Predictions of a model fitted to DFT (not calculations)

We ran ML-HSE06 on a S-on-Hf antisite (S_Hf) in HfSnS3 in Pc (remark: further charges may be stable) and found that its ε(-/0) − E_v is 0.62 eV. When Zr5Ru6Sb in Immm is calculated with ML-r2SCAN, the resistivity ρ at 300 K is 41.5 μΩ·cm.